* lithium tantalate (11−20) covered by tungsten(110): ML-r2SCAN+rVV10 (remark: this method failed a lab check) work of separation 2.21 J/m²
* SnO2–ZnO–MgO–Al2O3 glass (47.4 mol% SnO2, 37.1 mol% ZnO, 12.4 mol% MgO, 3.1 mol% Al2O3): ML-r2SCAN+rVV10 (remark: a learned potential made the glass) formation energy -1.91 eV/atom
* Ta3TiFe7Ni27Ag14 [R3m]: ML-r²SCAN plasma frequency 2.93 eV
* MoMn3 [Pm-3m]: ML-r2SCAN, quasi-harmonic to first order mean linear thermal expansion at 300 K by r2SCAN 11.6 10⁻⁶/K
* cubic TiPdPtZn [#216]: ML-r²SCAN bulk modulus 186 GPa
* Ga2Al2GeAs2Te [P21212]: ML-r2SCAN+rVV10 estimated band gap 1.17 eV
* Ge23B34Se43 glass (at.%): ML-r2SCAN+rVV10 (remark: a learned potential made the glass) density 4.16 g/cm³
* Ba3Sr6In2PdAu6 [Cmcm]: ML-r²SCAN plasma frequency 2.19 eV
* orthorhombic Mg2GeS4 [#63]: ML-r2SCANh (remark: without LO-TO splitting) top optical phonon 439 cm-1
* CuOs2O6 [Immm], (110) surface: ML-r²SCAN surface energy 1.09 J/m2
* P-4m2 HgCdTe2(100) [zincblende (110)] on Fd-3m Si(111): ML-r2SCAN+rVV10 (remark: this method failed a lab check) work of separation 1.57 J/m²
* Fe79Y15Ta6 glass (at.%): ML-r²SCAN (remark: a learned potential made the glass) density 7.50 g/cm³